A fitted model's guesses for possibly hypothetical materials (not first-principles results)

amorphous Al54Ti27B19 oxide was studied in ML-r2SCAN+rVV10 (remark: a learned potential made the glass), where its Young's modulus equals 127 GPa.
amorphous Ge47P17Te36 (at.%) was studied in ML-r2SCAN+rVV10 (remark: a learned potential made the glass), where its Young's modulus equals 36.0 GPa.
Within ML-r2SCAN+rVV10, amorphous HfO2–Y2O3 (72.6 mol% HfO2, 27.4 mol% Y2O3) (remark: a learned potential made the glass) is found to have a Young's modulus of 133 GPa.
amorphous WO3–In2O3–P2O5–SiO2 (55 mol% WO3, 24.8 mol% In2O3, 9.4 mol% P2O5, 10.7 mol% SiO2) was studied in ML-r2SCAN+rVV10 (remark: a learned potential made the glass), where its Young's modulus equals 52.4 GPa.
amorphous In52Sn40Co8 oxide was studied in ML-r2SCAN+rVV10 (remark: a learned potential made the glass), where its Young's modulus equals 115 GPa.
Within ML-r2SCAN+rVV10, amorphous B39Te34Se27 (at.%) (remark: a learned potential made the glass) is found to have a Young's modulus of 28.5 GPa.
Within ML-r2SCAN+rVV10, amorphous As38Sb10Sn14Nb38 (remark: a learned potential made the glass) is found to have a Young's modulus of 75 GPa.
amorphous Ni43Fe22B35 (at.%) was studied in ML-r²SCAN (remark: a learned potential made the glass; the modulus is about 15% above a fully relaxed glass's), where its Young's modulus equals 177 GPa.